# A fitted model's guesses for possibly hypothetical materials (not calculations)

ML-r2SCAN meta-GGA run on Ba2Rh7Ga12 [P6/mmm] finished: ω_p,max = 4.51 eV
ML-r2SCAN meta-GGA run on SrPd3Ag9 [C2/m] finished: ω_p,max = 5.57 eV
ML-r2SCAN meta-GGA run on Y4CuAg3 [R-3m] finished: ω_p,max = 4.64 eV
ML-r2SCAN meta-GGA run on HfTiMo [Imma] finished: ω_p,max = 4.06 eV
ML-r2SCAN meta-GGA run on V4Ni2Ir3 [C2/m] finished: ω_p,max = 3.35 eV
ML-r2SCAN meta-GGA run on V2Ru3Ir [P2/m] finished: ω_p,max = 5.08 eV
ML-r2SCAN meta-GGA run on Pt3Au2Zn2 [Cmmm] finished: ω_p,max = 6.95 eV
ML-r2SCAN meta-GGA run on Ca12HfZrCu5Bi2 [Imm2] finished: ω_p,max = 1.94 eV
ML-r2SCAN meta-GGA run on Mg2SnN [P6/mmm] finished: ω_p,max = 7.18 eV
ML-r2SCAN meta-GGA run on YPt2Zn [Pnma] finished: ω_p,max = 4.42 eV
ML-r2SCAN meta-GGA run on VRh2Pt6 [C2/m] finished: ω_p,max = 4.64 eV
ML-r2SCAN meta-GGA run on YMg2Ag4Zn [I422] finished: ω_p,max = 5.72 eV
ML-r2SCAN meta-GGA run on La6BO12 [R-3] finished: ω_p,max = 0.69 eV
ML-r2SCAN meta-GGA run on ScTi4NbSi4 [P4/m] finished: ω_p,max = 3.18 eV
ML-r2SCAN meta-GGA run on Pd6Bi2S [Immm] finished: ω_p,max = 4.17 eV
ML-r2SCAN meta-GGA run on HfAg2Pd [P4mm] finished: ω_p,max = 4.65 eV
ML-r2SCAN meta-GGA run on CaMo2TeP [I4mm] finished: ω_p,max = 3.36 eV
ML-r2SCAN meta-GGA run on Ho2Cr2N3 [C2/m] finished: ω_p,max = 2.60 eV
ML-r2SCAN+rVV10 run on Sr2RhGe3Bi4 [P-4m2] finished: ω_p,max = 4.08 eV
ML-r2SCAN meta-GGA run on Ba3Ag3Ti2 [Cmcm] finished: ω_p,max = 1.92 eV
ML-r2SCAN meta-GGA run on Rh2In2Zn3 [R-3m] finished: ω_p,max = 5.78 eV
ML-r2SCAN+rVV10 run on Ba3CuSnPbO4 [I4/mmm] finished: ω_p,max = 3.14 eV
ML-r2SCAN meta-GGA run on LaPdZn2 [P4/mmm] finished: ω_p,max = 5.48 eV
ML-r2SCAN meta-GGA run on FeNb3Cr8 [P3m1] finished: ω_p,max = 2.57 eV